Output of a DFT surrogate for materials that may not exist:

[ML-r²SCAN+rVV10 with HSE06 band edges] P43212 ZnP2(001) on Fm-3m K2SnCl6(100): valence offset (film less substrate) = 2.65 eV
[ML-r²SCAN+rVV10 with HSE06 band edges] tetragonal BaSe3(001) on monoclinic Nb2O5(001): valence offset (film less substrate) = 2.41 eV
[ML-r²SCAN+rVV10 with HSE06 band edges] TiSi2-type RuAl2(001) on antifluorite Li2O(111), lattice match 2: valence offset (film less substrate) = 2.69 eV
[ML-r²SCAN+rVV10 with HSE06 band edges] wurtzite-stannite Cu2MgSiSe4(010) on cubic BaSnO3(110): valence offset (film less substrate) = 2.36 eV